# Learned estimates of DFT results for possibly hypothetical materials (not calculations)

1. BaNi5Pt2 intermetallic (Immm, orthorhombic): ML-r2SCAN imaginary part of the dielectric constant due to interband transitions at 5 eV 5.44
2. Pt9CuBi2 intermetallic (P4/mmm, tetragonal): ML-r2SCAN P-wave velocity VP 3.71 km s⁻¹
3. Ca2YAl6Zn3Cu8Pd4 (C2/m, monoclinic): ML-r2SCAN Im(ε) at 633 nm 11.7
4. IrAg2Zn5 (I4/mmm): ML-r2SCAN 650 nm reflectance 65.0 %
5. LuBSe3O9 (P21/c): ML-r2SCAN shifted to the HSE06 gap n(0) 1.82
6. Sc3CdInNiSe8 (Pna21): ML-r2SCAN+rVV10 and r2SCAN maximum piezoelectric coupling k² for the thickness mode 0.41 %
7. Ba3Zn2Si2 (barium zinc silicide) (C2/m, monoclinic): ML-r2SCAN universal anisotropy index A^U 1.11
8. MgCu2-type NdPt2(111) with a body-centered cubic W(100) overlayer: ML-r2SCAN+rVV10 shortest nearest-neighbor distance across the interface 2.60 Å
9. MgCu2-type YNi2(100) with a rhombohedral perovskite LaCuO3(01-12) overlayer: ML-r2SCAN+rVV10 V_CPD 2.52 eV
10. Ca2YNi4Ga2 intermetallic (C2/m, monoclinic): ML-r2SCAN bulk modulus −V(∂P/∂V) 79 GPa
11. YbGe2O4 (Cm, monoclinic): ML-r2SCAN+U rms electron group velocity at EF 1.09 ×10⁵ m/s
12. LiTi5C5 (C2/m): ML-r2SCAN mean imaginary part of the interband dielectric function from 800 to 2500 nm 21.7